Formula; Functional; Remark; Mass density ρm [g cm⁻³]
amorphous Co30Al29Ba23Si18 oxide; ML-r2SCAN+rVV10; a learned potential made the glass; 4.1